triclinic Al2SiO5 (space group P-1), Al–Si exchange defect, charge: 0 / ML-r2SCAN / swap energy ΔE_swap for two nearby atoms 1.59 eV
monoclinic Ba2ReO5(OH) (space group Cm), (010) surface / ML-r2SCAN+rVV10 / surface energy per unit area 0.69 J/m2
AgAl on top of a-ZrO2 / ML-r2SCAN (remark: a learned potential made the glass; this method failed a lab check) / effective work function of the metal on the dielectric 3.69 eV
monoclinic BaPt3S6 (space group C2/m) / ML-r2SCAN / lattice contribution to the thermal conductivity at room temperature (directional average, single isotope per element, r2SCAN + BTE) 4.9 W/m·K
SrCaAuSb (space group F-43m) / ML-r2SCAN / ΔEf -1.01 eV atom⁻¹
tetragonal La5Ce9Si3O4 (space group I4/mcm) / ML-r2SCAN / room-temperature resistivity 124 μΩ-cm
tetragonal Cu3TiS4 (space group I-42m), Cu–S exchange defect, charge: 0 / ML-r2SCAN / swap energy ΔE_swap for two nearby atoms 2.30 eV
tetragonal MoNbLi4 (space group P4/mmm) / ML-r2SCAN / plasma frequency ωp 4.12 eV
CaPt2Al (space group Pmma) / ML-r2SCAN / predicted energy band gap 0.00 eV
Ta2Si on InGaAs2(001) / ML-r2SCAN / areal energy density of the interface 1.15 J/m2
monoclinic RhAsP (space group P21) / ML-r2SCAN (remark: without LO-TO splitting) / highest Γ-point phonon frequency 445 cm-1
amorphous zinc zirconium oxynitride (Zr/(Zn+Zr) = 0.47, N/(N+O) = 0.25) / ML-r2SCAN+rVV10 (remark: a learned potential made the glass) / formation energy relative to the pure elements -2.29 eV atom⁻¹
Os(0001) on LaOBr(001) (matlockite structure) / ML-r2SCAN+rVV10 with HSE06 band edges / n-type Schottky barrier height 1.73 eV
a-Ge0.13B0.07Te0.8 / ML-r2SCAN (remark: a learned potential made the glass) / zero-frequency dielectric constant 27.7
Hf2RuB2 (space group P4/mbm), (210) surface / ML-r2SCAN / E_vac − EF 4.12 eV
CaY3AgAu3Cr4 (space group Cmcm), neutral Ag vacancy, Ag-rich / ML-r2SCAN / defect formation enthalpy ΔHf 1.14 eV
rhombohedral ordered Ca0.25Sr0.75Mg2 (space group R3m) / ML-r2SCAN / ΔEf -0.08 eV atom⁻¹
a-Ga0.24Si0.26Sb0.5 / ML-r2SCAN+rVV10 (remark: a learned potential made the glass) / formation energy relative to the pure elements 0.09 eV atom⁻¹
a-Zr0.87Si0.13O2 / ML-r2SCAN+rVV10 (remark: a learned potential made the glass) / E 130 GPa
triclinic AlVO4 (space group P-1), H interstitial (H_i) / ML-DD-RSH-CAM (remark: further charges may be stable) / trap level Et − Ev (0/1+) 2.99 eV
Al3Sc (111)/SiO2 (0001) (quartz structure) / ML-r2SCAN+rVV10 (remark: this method failed a lab check) / interfacial work of separation 0.24 J/m2
amorphous Zn43Ni21Mo26Si10 / ML-r2SCAN (remark: a learned potential made the glass) / dens. 8.27 g cm⁻³
monolayer Bi2Se3 on NbC(100) / ML-r2SCAN+rVV10 with HSE06 band edges (remark: this method failed a lab check) / n-type Schottky barrier height -0.89 eV
crystalline AgTi on top of a-ZrO2, interfacial oxygen 2 nm⁻² / ML-r2SCAN (remark: a learned potential made the glass; this method failed a lab check) / effective work function of the metal on the dielectric 3.65 eV
In0.25Al0.3125Ga0.4375N/AlN on GaN(0001) / ML-HSE06 with spin–orbit coupling (remark: this method failed a lab check) / CBO (AlN relative to In0.25Al0.3125Ga0.4375N) 1.65 eV
orthorhombic In23TeSe8 (space group Pmmn) / ML-r2SCAN+rVV10 / plasma frequency ωp 2.68 eV
Hg3LaTe2Cl6 (space group C2/m) / ML-r2SCAN+rVV10 / effective mass of electrons 3.0 m0
orthorhombic LiErCdTe3 (space group Cmcm), Cd antisite on the Er site (Cd_Er), in the growth that favours it most / ML-r2SCAN+rVV10 with HSE06 band edges (remark: further charges may be stable) / defect formation enthalpy with the Fermi energy at midgap 0.21 eV
Fe0.71Ta0.08P0.21 metallic glass / ML-r2SCAN (remark: a learned potential made the glass) / formation energy relative to the pure elements -0.14 eV atom⁻¹
trigonal YbGe2N3 (space group P-31m) / ML-r2SCAN / ΔEf -0.56 eV atom⁻¹
In (001) contact to 1L-MoS2 / ML-r2SCAN+rVV10 / ideal work of separation (unrelaxed) 0.43 J/m2
orthorhombic SrSi2O5 (space group Pbcn), N atom occupying an O lattice site (N_O) / ML-r2SCAN with HSE06 band edges (remark: further charges may be stable) / trap level Et − Ev (1-/0) 2.51 eV